Machine-learned estimates follow: all values approximate what the named method would give, and none is a calculation or measurement. Some random noise has been added.

Our surrogate HSE06 estimate of the neutral complex binding energy for the Fe adatom directly beside Cu occupying one W site in single-layer WS2 is about 4.1 eV.
Based on surrogate r2SCAN, the best-site segregation energy for the Sb_Si substitutional defect at the interface of Si(110) with an overlayer of PtSn (remark: an idealized interface) is estimated at about -1.0 eV.
Surrogate HSE06 puts the binding energy (positive if they attract) (between neutral defects) for a complex of the Na interstitial and the Ag interstitial (Na_i–Ag_i) in 4H-SiC at about 1.97 eV.
With exchange and correlation described by surrogate HSE06, the binding energy (positive if they attract) (between neutral defects) for a H–vacancy defect pair (H$_{\mathrm{Se}}$–Va$_{\mathrm{W}}$) in 2H-tungsten diselenide (P6$_{3}$/mmc, no. 194) is 1.21 eV.
The surrogate r2SCAN number for the work of separation of the interface between Ni(111) and Ti-ended Ti3AlC2(0001) containing an amount of S equivalent to 1/3 ML (remark: not checked against measurements) is about 2.1 J/m2.
For an aluminum interstitial defect neighboring a tellurium substitutional on oxygen in baddeleyite (zirconium dioxide), the E_b for neutral defects (energy released on pairing) expected from surrogate HSE06 is -0.79 eV.
The predicted impurity-modified work of separation for Al3Sc(111) on Ta2C(0001) with H at a coverage of 0.38 ML trapped beneath the film (remark: this method has passed no lab check, and failed one on pairs that react), using surrogate r2SCAN+rVV10, is 2.99 J/m2.
Result for the O-Si pair (O_i–Si_Zn) in wurtzite ZnO, surrogate HSE06 level, binding energy (positive if they attract) (between neutral defects): about 2.8 eV.
With exchange and correlation described by surrogate r2SCAN, the interfacial dopant segregation energy for Li on Ge(001) with one H atom in an interstitial position at the interface (remark: an idealized interface) is -1.4 eV.
For reference, the surrogate r2SCAN+rVV10 work of separation after relaxation for the Ir(001)/Ta3N5(011) interface after the addition of N at 1.25 monolayer coverage (remark: this method failed its lab check) is 0.4 J/m2.
Modelling a Fe–B defect pair (Fe_Ge–B_Si) in zincblende GeSi (ordered alloy) with surrogate HSE06, one finds that the binding energy (positive if they attract) (between neutral defects) is 0.3 eV.
System: an interstitial vanadium atom at the junction of Y and SiGe(001) (remark: an idealized interface); functional: surrogate r2SCAN; dopant segregation energy (best interface site relative to the semiconductor interior, negative if the interface is preferred): -2.48 eV.
As for a calcium–tellurium defect pair (Ca<sub>Zr</sub>–Te<sub>O</sub>) in zircon (ZrSiO<sub>4</sub>), the pair binding energy (isolated defects minus complex) for neutral pair from neutral constituents with surrogate HSE06 comes out at 2.8 eV.
